Task: estimate the ML-DFT (r2SCAN) result for a-Fe0.54P0.24Si0.22 (remark: a learned potential made the glass; the modulus is about 15% above a fully relaxed glass's).
Answer: Young's modulus 170 GPa

Q: What does ML-r²SCAN+rVV10 with HSE06 band edges give for N replacing O (N_O) in monoclinic Ho2InMn2MoO13 in P2_1 (remark: further charges may be stable; 4f levels left out)?
A: The ε(+/0) − Ev is 1.03 eV.

Task: estimate the ML-r²SCAN+rVV10 result for the monoclinic La6Pt2Se3Te (11-2) surface in C2/m.
Answer: E_vac − EF 2.92 eV

Task: estimate the ML-hybrid DFT (HSE06) result for amorphous Si56Al24Mg20 oxide (remark: a learned potential made the glass).
Answer: estimated band gap Eg including band-tail states 5.56 eV